A fitted model's guesses for materials that may not exist

VB₂O₄(110) (C2/c, no. 15), from the bulk band edges by ML-r2SCAN+U -> electron affinity 1.32 eV
Pr3Au3Bi4 (I-43d), Pr on Au's site by ML-r2SCAN+rVV10 with HSE06 band edges (remark: further charges may be stable; 4f levels left out) -> transition level below conduction band (+1/0) 0.11 eV